Estimates, from a fitted model

The room-temperature ML-estimated enthalpy of formation from the elements of As5Ho3MgSn is -1.10 eV/atom.
The room-temperature ML-estimated band gap energy of S18Sb4Sc6Sr3 is 1.21 electronvolts.